- TiCoN2 (C2/m, monoclinic): ML-DFT (PBEsol) intrinsic resistivity at 300 K 57 μΩ·cm
- PtCaAs (P63/mmc, hexagonal): ML-r2SCAN meta-GGA intrinsic resistivity at 300 K 50 μΩ·cm
- CrGaSi4IrRuPt2 (C2, monoclinic): ML-r2SCAN meta-GGA intrinsic resistivity at 300 K 52 μΩ·cm
- ordered PtGa0.75Al0.25 (R3, rhombohedral): ML-PBEsol with spin–orbit coupling intrinsic resistivity at 300 K 32 μΩ·cm
- RhPt3Sr8 (Pnma, orthorhombic): ML-r2SCAN meta-GGA intrinsic resistivity at 300 K 45 μΩ·cm
- RhFe6Ge6 (P6/mmm): ML-DFT (PBEsol) intrinsic resistivity at 300 K 107 μΩ·cm
- CrRhAl5 (Cmmm): ML-r2SCAN meta-GGA intrinsic resistivity at 300 K 25 μΩ·cm
- Hf3Sc5 (Pmm2, orthorhombic): ML-PBEsol with spin–orbit coupling intrinsic resistivity at 300 K 110 μΩ·cm
- FeGa2Sc (Fm-3m, cubic): ML-DFT (PBEsol) intrinsic resistivity at 300 K 48 μΩ·cm
- Mo3Ta3Sc9C13 (P4mm, tetragonal): ML-r2SCAN meta-GGA intrinsic resistivity at 300 K 62 μΩ·cm
- NiFe3As4 (Pm, monoclinic): ML-PBEsol with spin–orbit coupling intrinsic resistivity at 300 K 60 μΩ·cm
- MnMgSi (P4/nmm, tetragonal): ML-r2SCAN meta-GGA intrinsic resistivity at 300 K 58 μΩ·cm
- VCu2 (I41/amd): ML-PBEsol with spin–orbit coupling intrinsic resistivity at 300 K 24 μΩ·cm
- FeNi6Sn (P-6m2): ML-r2SCAN meta-GGA intrinsic resistivity at 300 K 13 μΩ·cm
- Zr2KTe4 (R-3m, rhombohedral): ML-r2SCAN meta-GGA intrinsic resistivity at 300 K 143 μΩ·cm
- Ce5Si4 (P41212, tetragonal): ML-r2SCAN meta-GGA intrinsic resistivity at 300 K 205 μΩ·cm
- CoV (Fd-3m, cubic): ML-r2SCAN meta-GGA intrinsic resistivity at 300 K 45 μΩ·cm
- SnZnMg5 (P4/mmm, tetragonal): ML-DFT (PBEsol) intrinsic resistivity at 300 K 15 μΩ·cm
- Hf2GeN (P63/mmc, hexagonal): ML-r2SCAN meta-GGA intrinsic resistivity at 300 K 22 μΩ·cm
- In9Al10Ho5Ca5 (P-3m1, trigonal): ML-PBEsol with spin–orbit coupling intrinsic resistivity at 300 K 46 μΩ·cm
- PtNi2Mo (Pnma, orthorhombic): ML-DFT (PBEsol) intrinsic resistivity at 300 K 34 μΩ·cm
- Ag2Pd3Ca (P6/mmm, hexagonal): ML-r2SCAN meta-GGA intrinsic resistivity at 300 K 11 μΩ·cm
- Si4NbN4 (I4/m, tetragonal): ML-r2SCAN meta-GGA intrinsic resistivity at 300 K 38 μΩ·cm
- PtSc2Si2 (C2/m, monoclinic): ML-r2SCAN meta-GGA intrinsic resistivity at 300 K 57 μΩ·cm
- MnNi3S2 (P63/mmc, hexagonal): ML-r2SCAN meta-GGA intrinsic resistivity at 300 K 52 μΩ·cm
- Hg2ErSr (Fm-3m, cubic): ML-r2SCAN meta-GGA intrinsic resistivity at 300 K 25 μΩ·cm
- Bi2Pd2Ca (P21/m, monoclinic): ML-r2SCAN meta-GGA intrinsic resistivity at 300 K 44 μΩ·cm
- Ag2Au5Sm (I4/mmm, tetragonal): ML-r2SCAN meta-GGA intrinsic resistivity at 300 K 14 μΩ·cm
- C11b Pd2Hf: ML-r2SCAN meta-GGA intrinsic resistivity at 300 K 14 μΩ·cm
- ZnRh2Sr2 (Immm, orthorhombic): ML-r2SCAN meta-GGA intrinsic resistivity at 300 K 18 μΩ·cm
- Lu6CoCu8Sn8Pd (Immm): ML-r2SCAN meta-GGA intrinsic resistivity at 300 K 31 μΩ·cm
- Cu4Ga12Zr7Ge (Immm, orthorhombic): ML-r2SCAN meta-GGA intrinsic resistivity at 300 K 43 μΩ·cm